Rough figures, taken from calculations and perturbed at random

crystal, symmetry, system, theory, remark, result
beta-Ga₂O₃, -, defect pair of the O self-interstitial and substitutional Hf on the Ga site, approximate hybrid DFT (HSE06), -, pair binding energy for Hf_Ga⁺ + Oᵢ⁺ → (Hf_Ga–Oᵢ)²⁺ (energy cost of separating the pair) -0.08 eV
zinc-blende GaAs, "F4̄3m, #216", defect pair of substitutional Si on the As site and substitutional Mg on the Ga site, approximate hybrid DFT (HSE06), -, pair binding energy for Mg_Ga⁻ + Si_As⁻ → (Mg_Ga–Si_As)²⁻ (energy cost of separating the pair) -0.67 eV
cubic CdTe, -, defect pair of the H interstitial and substitutional Ag on the Cd site, approximate hybrid DFT (HSE06), -, pair binding energy for neutral defects (energy cost of separating the pair) 2.47 eV
c-Si, -, defect pair of Sn at a substitutional site and Se at a substitutional site, approximate hybrid DFT (HSE06), -, pair binding energy for neutral defects (energy cost of separating the pair) 0.17 eV
wurtzite GaN, P63mc, Li on Ga's site next to Sn on Ga's site, approximate hybrid DFT (HSE06), -, pair binding energy for Fermi level at the valence band maximum (energy cost of separating the pair) 0.51 eV
zircon-type HfSiO₄, -, defect pair of substitutional Ti on the Hf site and a Si-on-Hf antisite defect, approximate hybrid DFT (HSE06), -, pair binding energy for Si_Hf²⁻ + Ti_Hf⁻ → (Si_Hf–Ti_Hf)³⁻ (energy cost of separating the pair) -0.19 eV
monoclinic HfO₂, "P2₁/c, #14", defect pair of substitutional Sr on the Hf site and substitutional Sr on the Hf site, approximate hybrid DFT (HSE06), the host may rearrange around Sr_Hf–Sr_Hf(0); the host may rearrange around Sr_Hf(0), pair binding energy for Sr_Hf⁰ + Sr_Hf⁰ → (Sr_Hf–Sr_Hf)⁰ (energy cost of separating the pair) 1.06 eV
rutile TiO₂, "P4₂/mnm, #136", defect pair of substitutional Nb on the Ti site and substitutional Al on the Ti site, approximate hybrid DFT (HSE06), sensitive to the host's soft mode, pair binding energy for Al_Ti⁻ + Nb_Ti⁰ → (Al_Ti–Nb_Ti)⁻ (energy cost of separating the pair) 0.15 eV
rutile SnO2, P42/mnm, In on Sn's site next to Zn on Sn's site, approximate hybrid DFT (HSE06), the host may rearrange around In_Sn–Zn_Sn(-1), pair binding energy for In_Sn⁻ + Zn_Sn⁰ → (In_Sn–Zn_Sn)⁻ (energy cost of separating the pair) 0.51 eV
3C-SiC, F-43m, C on Si's site next to a vacancy of Si, approximate hybrid DFT (HSE06), C_Si–v_Si(+1) can rearrange into a lower defect; C_Si–v_Si can rearrange into a lower defect; v_Si(+1) can rearrange into a lower defect; v_Si can rearrange into a lower defect, pair binding energy for Fermi level at the valence band maximum (energy cost of separating the pair) 0.75 eV
α-Al₂O₃, -, defect pair of the Cu interstitial and substitutional Ca on the Al site, approximate hybrid DFT (HSE06), -, pair binding energy for Ca_Al⁰ + Cuᵢ²⁺ → (Ca_Al–Cuᵢ)²⁺ (energy cost of separating the pair) 1.35 eV
bixbyite Y₂O₃, -, defect pair of substitutional Si on the Y site and substitutional F on the O site, approximate hybrid DFT (HSE06), -, pair binding energy for F_O⁺ + Si_Y²⁺ → (F_O–Si_Y)³⁺ (energy cost of separating the pair) 0.31 eV
α-SnO, -, defect pair of the H interstitial and substitutional Ga on the Sn site, approximate hybrid DFT (HSE06), -, pair binding energy for Ga_Sn⁻ + Hᵢ⁺ → (Ga_Sn–Hᵢ)⁰ (energy cost of separating the pair) 1.9 eV
α-quartz SiO₂, "P3₂21, #154", defect pair of substitutional S on the O site and substitutional As on the Si site, approximate hybrid DFT (HSE06), -, pair binding energy for neutral defects (energy cost of separating the pair) 1 eV
wurtzite AlN, "P6₃mc, #186", defect pair of a vacancy on the N sublattice and substitutional C on the N site, approximate hybrid DFT (HSE06), C_N(+5) may not be converged, pair binding energy for Fermi level at the valence band maximum (energy cost of separating the pair) -1.23 eV
monoclinic ZrO2, P21/c, Mg on Zr's site next to N on O's site, approximate hybrid DFT (HSE06), the host may rearrange around N_O(+3), pair binding energy for Mg_Zr²⁻ + N_O³⁺ → (Mg_Zr–N_O)⁺ (energy cost of separating the pair) 2.56 eV
diamond-cubic Ge, -, defect pair of a lattice vacancy and Si at a substitutional site, approximate hybrid DFT (HSE06), -, pair binding energy for Si_Ge⁰ + V_Ge³⁻ → (Si_Ge–V_Ge)³⁻ (energy cost of separating the pair) -0.36 eV
InGaZnO₄, "P2/m, #10", "defect pair of substitutional F on the O site and substitutional Al on the Zn site, an ordered alloy", approximate hybrid DFT (HSE06), -, pair binding energy for Fermi level at the conduction band minimum (energy cost of separating the pair) -0.43 eV
diamond (C), -, defect pair of the C self-interstitial and S at a substitutional site, approximate hybrid DFT (HSE06), -, pair binding energy for S_C²⁺ + Cᵢ⁰ → (S_C–Cᵢ)²⁺ (energy cost of separating the pair) 1 eV
bixbyite In₂O₃, -, defect pair of substitutional Zr on the In site and substitutional Zr on the In site, approximate hybrid DFT (HSE06), -, pair binding energy for Zr_In⁺ + Zr_In⁺ → (Zr_In–Zr_In)²⁺ (energy cost of separating the pair) -0.27 eV
ordered Hf₀.₅Zr₀.₅O₂, "Pc, #7", "defect pair of substitutional Sr on the Hf site and substitutional La on the Hf site, an ordered alloy", approximate hybrid DFT (HSE06), -, pair binding energy for Fermi level at the conduction band minimum (energy cost of separating the pair) -0.17 eV
zinc-blende GaP, -, defect pair of substitutional Zn on the Ga site and substitutional Si on the Ga site, approximate hybrid DFT (HSE06), -, pair binding energy for Si_Ga⁺ + Zn_Ga⁻ → (Si_Ga–Zn_Ga)⁰ (energy cost of separating the pair) -0.06 eV
CuAu-I ordered InGaAs2, P-4m2, "Zn on Ga's site next to Zn on Ga's site, an ordered alloy", approximate hybrid DFT (HSE06), -, pair binding energy for neutral defects (energy cost of separating the pair) -0.37 eV
sphalerite ZnSe, -, defect pair of a vacancy on the Zn sublattice and a vacancy on the Zn sublattice, approximate hybrid DFT (HSE06), v_Zn–v_Zn(0) can rearrange into a lower defect; the host may rearrange around v_Zn–v_Zn(0); v_Zn–v_Zn can rearrange into a lower defect, pair binding energy for neutral defects (energy cost of separating the pair) 0.73 eV
Si2N2O, Cmc21, B on Si's site next to O on N's site, approximate hybrid DFT (HSE06), -, pair binding energy for B_Si⁻ + O_N⁺ → (B_Si–O_N)⁰ (energy cost of separating the pair) 2.14 eV
rutile GeO₂, -, defect pair of the H interstitial and the H interstitial, approximate hybrid DFT (HSE06), -, pair binding energy for Hᵢ⁺ + Hᵢ⁺ → (Hᵢ–Hᵢ)²⁺ (energy cost of separating the pair) -0.14 eV